Approximate values: calculated results with some random noise added.

The entry for a BaZnO$_{2}$(01$\bar{1}$2) (P3$_{1}$21)/BaTiO$_{3}$(110) (P4mm) heterostructure records the approximate r2SCAN+rVV10 with HSE06 band edges valence band offset (BaZnO$_{2}$ relative to BaTiO$_{3}$) as 0.48 eV.
System: an AuI(001) (P4$_{2}$/ncm)/GaAs(110) (F$\bar{4}$3m) heterostructure; functional: approximate r2SCAN+rVV10 with HSE06 band edges; valence band offset (AuI relative to GaAs): about 0.18 eV.
Here the valence band offset (Pr$_{2}$O$_{2}$Se relative to PbBrF) for P-3m1 Pr2O2Se(0001) on P4/nmm PbBrF(001) (remark: 4f levels left out) is given by approximate r2SCAN+rVV10 with HSE06 band edges as 2.71 eV.
Using approximate r2SCAN+rVV10 with HSE06 band edges, we find that the valence band offset (HfO$_{2}$ relative to Nb$_{2}$O$_{5}$) for a HfO$_{2}$(001) (P4$_{2}$/nmc)/Nb$_{2}$O$_{5}$(111) (C2/c) heterostructure is about -0.2 eV.
Applied to a Ta$_{3}$N$_{5}$(001) (Cmcm)/Si$_{2}$N$_{2}$O(110) (Cmc2$_{1}$) heterostructure, approximate r2SCAN+rVV10 with HSE06 band edges gives the valence band offset (Ta$_{3}$N$_{5}$ relative to Si$_{2}$N$_{2}$O) as about 1.58 eV.
The approximate r2SCAN+rVV10 with HSE06 band edges prediction for the valence band offset (MoS$_{2}$ relative to CaPtO$_{3}$) of a MoS$_{2}$(0001) (P6$_{3}$/mmc)/CaPtO$_{3}$(010) (Cmcm) heterostructure is about -0.1 eV.
When a SrZrO$_{3}$(110) (Pm$\bar{3}$m)/ZrOS(110) (P2$_{1}$3) heterostructure is treated with approximate r2SCAN+rVV10 with HSE06 band edges, the valence band offset (SrZrO$_{3}$ relative to ZrOS) is -1.49 eV.
The short answer is that the approximate r2SCAN+rVV10 with HSE06 band edges valence band offset (SiC relative to Te) for a SiC(110) (F$\bar{4}$3m)/Te(10$\bar{1}$0) (P3$_{1}$21) heterostructure is -1.7 eV.
As for P3221 SiO2(01-11) on Fd-3m C(110), the valence band offset (SiO$_{2}$ relative to C) with approximate r2SCAN+rVV10 with HSE06 band edges comes out at about -3.25 eV.
At the approximate r2SCAN+rVV10 with HSE06 band edges level, the valence band offset (Sb$_{2}$Se$_{3}$ relative to MgGeP$_{2}$) for Pnma Sb2Se3(100) on I-42d MgGeP2(001) is 0.3 eV.
Based on approximate r2SCAN+rVV10 with HSE06 band edges, the valence band offset (B relative to HfO$_{2}$) for R-3m B(11-20) on Fm-3m HfO2(110) is estimated at about 3.3 eV.
As for a C(100) (Fd$\bar{3}$m)/Cs$_{2}$Se$_{3}$(010) (Cmc2$_{1}$) heterostructure, the valence band offset (C relative to Cs$_{2}$Se$_{3}$) with approximate r2SCAN+rVV10 with HSE06 band edges comes out at -1.62 eV.
For reference, the approximate r2SCAN+rVV10 with HSE06 band edges valence band offset (PbBr$_{2}$ relative to InS) for a PbBr$_{2}$(001) (Pnma)/InS(010) (Pnnm) heterostructure is -1.85 eV.
